Output of a DFT surrogate for materials that may not exist (not calculations):

Calculations on the (101̄2) face of Li₃Bi (trilithium bismuthide) (space group P6₃/mmc, hexagonal) (from the bulk band edges) with ML-HSE06 yield an ionization potential of 3.54 eV. Calculations on the (11-20) surface of AgPdF3 (space group R-3c) (from the bulk band edges) with ML-HSE06 yield an ionization potential of 7.44 eV. Calculations on the (10-11) surface of Li2O2 (space group P-62m) (from the bulk band edges) with ML-r²SCAN yield an ionization potential of 3.94 eV. With ML-HSE06, we obtain for the (010) face of HfMg₂S₄ (space group Cmmm, orthorhombic) (from the bulk band edges) an ionization potential of 6.76 eV. With ML-r2SCAN+rVV10, we obtain for the (100) face of OsSeS (space group Pmn2₁, orthorhombic) (from the bulk band edges) an ionization potential of 5.31 eV. Calculations on the (21̄1̄2) face of Al₃DyCl₁₂ (space group P3₁12, trigonal) (from the bulk band edges) with ML-HSE06 (remark: 4f levels left out) yield an ionization potential of 9.14 eV. With ML-HSE06, we obtain for the (101̄1) face of HfK₂Cs₂O₄ (space group R3̄m, rhombohedral) (from the bulk band edges) an ionization potential of 3.54 eV. With ML-r²SCAN, we obtain for the (101̄0) face of MnCe₃BS₇ (space group P6₃, hexagonal) (from the bulk band edges) an ionization potential of 4.40 eV. With ML-HSE06, we obtain for the (001) face of CrPSe (space group P2₁/c, monoclinic) (from the bulk band edges) an ionization potential of 5.70 eV. Calculations on the (010) surface of SrY4Si5O17 (space group P21/m) (from the bulk band edges) with ML-r²SCAN yield an ionization potential of 6.84 eV. With ML-HSE06, we obtain for the (110) face of NiNb₆Ra₂O₁₈ (space group C222₁, orthorhombic) (from the bulk band edges) an ionization potential of 7.10 eV. With ML-r²SCAN, we obtain for the (101̄0) face of ordered Ba₀.₁₂₅Ca₀.₈₇₅WO₄ (space group R3̄, rhombohedral) (from the bulk band edges) an ionization potential of 7.44 eV. With ML-HSE06, we obtain for the (100) face of Te₂MnSi₂O₇ (space group P4̄2₁m, tetragonal) (from the bulk band edges) an ionization potential of 6.72 eV. With ML-r²SCAN, we obtain for the (101) face of Ga₂MgSiAs₄ (space group I4̄2m, tetragonal) (from the bulk band edges) an ionization potential of 4.96 eV. With ML-HSE06, we obtain for the (201̄) face of B₆AsP₅ (space group C2, monoclinic) (from the bulk band edges) an ionization potential of 5.61 eV. Calculations on the (100) face of CdIn₂Se₄ (cadmium indium selenide) (space group P4₁22, tetragonal) (from the bulk band edges) with ML-HSE06 yield an ionization potential of 6.39 eV.